A fitted model's guesses for known or invented materials (not calculations)

When the Nb(110)/1L WSi₂N₄ contact is calculated with ML-r2SCAN+rVV10, the unrelaxed interfacial cleavage energy is 0.46 J/m².
When the GaAs/Ga₀.₈₁₂₅Al₀.₁₈₇₅As heterojunction, pseudomorphic on In₀.₄₃₇₅Ga₀.₅₆₂₅P(001) is calculated with ML-HSE06+SOC (remark: this method failed a lab check), the conduction band step from GaAs to Al₀.₁₈₇₅Ga₀.₈₁₂₅As is 0.12 eV.
When Ti16Ga16Si7Ge [C2/c] is calculated with ML-DFT (r2SCAN), the K_0 is 128 GPa.
When Ge0.875Sn0.125/Si0.5625Ge0.4375 on Si0.75Ge0.25(001) is calculated with ML-HSE06+SOC (remark: this method failed a lab check), the conduction band step from Ge₀.₈₇₅Sn₀.₁₂₅ to Si₀.₅₆₂₅Ge₀.₄₃₇₅ is -0.11 eV.